Machine-learning estimates, not calculations

According to ML-predicted r2SCAN, the +1 state of O-site Cl with an adjacent O vacancy in hexagonal La2O3 has a rate-limiting migration barrier of 2.56 eV.
According to ML-HSE06, C on the O site paired with a O vacancy [+2] in HfO2 (space group P21/c) (monoclinic) has a migration enthalpy of 2.43 eV.
At the surrogate r2SCAN level, the Ba_Ge-V_Ge pair, q = +2 in Ge (diamond-cubic) shows a migration energy of 2.15 eV.
According to ML-r2SCAN, migration of interstitial P in ZnSe (space group F-43m) (zinc-blende, charge +3) has a rate-limiting migration barrier of 1.12 eV.
At the ML-r2SCAN level, interstitial Fe with charge +2 in Si3N4 (β-phase) shows an activation energy for migration of 0.36 eV.
According to ML-predicted r2SCAN, Ni(Ta) diffusing via V(Ta) in rock-salt TaC has a kinetic barrier to long-range diffusion of 4.03 eV.
According to ML-r2SCAN, Sb on Al moving with a neighbouring V_Al with charge -1 in zinc-blende AlAs has a long-range migration barrier of 2.05 eV.
According to surrogate r2SCAN, the -2 state of Mo_Ga–V_Ga pair in Ga2O3 (space group C2/m) (β-phase) has a migration barrier of 2.56 eV.